Estimates, from a fitted model

# ML-estimated formation enthalpy [eV/at.]; ML-estimated atomic volume [Å³]; ML-estimated total thermal conductivity [W/(m K)]; ML-estimated modulus of elasticity [GPa]
RhIO = -0.64 21 6.7 58
Cr7Te10 = -0.39 24 2.1 70
K5InO4 = -1.56 20 2.1 42.2
YSb3 = -0.65 27 14 69
Rb2SnBr4 (P4/mmm, tetragonal) = -1.49 39 0.52 16.8
LiPrF4 = -4.03 12.6 3.7 88
Li3YN2 = -0.96 11.1 4.8 175
MnH4SO6 = -1.45 9.8 1.6 44.9